Estimates, from a fitted model

# ML-estimated melting point [K]; ML-estimated volume per atom [Å³]; ML-estimated Young's modulus [GPa]; ML-estimated enthalpy of formation [eV/atom]
AgSb(PSe3)2 = 775, 25.2, 33.1, -0.19
KRb2HoF6 = 1299, 19.73, 42.7, -3.56
WSi4 = 1893, 14.01, 344, -0.22
Li2MgGeS4 = 1183, 20.7, 48.1, -1.22
K8CeO6 = 1195, 20.2, 54, -1.92
Co0.0194V0.9506Sb2 = 1260, 20.3, 103, -0.17
K3PrI6 = 848, 44.8, 14.4, -1.68
In2Ge = 440, 24.7, 36.3, 0.00
TeRh3 = 1599, 15.77, 155, -0.17
Tl9GaS6 = 756, 27.9, 23.5, -0.42
Tb2P2S7 = 1326, 22.4, 54, -1.35
TiCd2 (#194) = 1166, 19.49, 98, -0.10
Cu0.5Ge0.94Sn0.06Pb1.75S4 = 1036, 23.6, 47.5, -0.49
NdP3Se6 = 948, 24.7, 42.2, -0.63
AlCo2 = 1591, 11.69, 194, -0.32
Cd2Co = 941, 18.45, 93, 0.09
K3Ge0.1Sb0.9 = 1031, 41.8, 16.5, -0.46
Zr0.8Sc0.2O1.9709 = 2436, 11.52, 227, -3.79
WCl4 (#19) = 599, 24.4, 25.5, -0.95
YbSc = 1176, 32.0, 39.0, -0.03
NdAg3Cl6 (#225) = 757, 24.7, 20.9, -1.46
CeYO3 (#62) = 2524, 14.90, 169, -3.89
Ti11Ga10 = 1708, 16.01, 193, -0.47
AgH = 696, 11.25, 52, 0.19
MgAg2 = 1054, 17.73, 64, -0.15
Br2O = 321, 25.0, 16.6, -0.01
EuCdBiSe4 = 1210, 27.6, 51, -1.02
Y2Mg3Ge3 = 1727, 21.5, 119, -0.67
TiIn = 1633, 19.11, 149, -0.24
SrNi13 (#226) = 1590, 12.38, 187, -0.05
KLuO2 = 2229, 15.29, 148, -3.08
Rb3CeCl0.1Br5.9 = 935, 40.2, 17.6, -2.12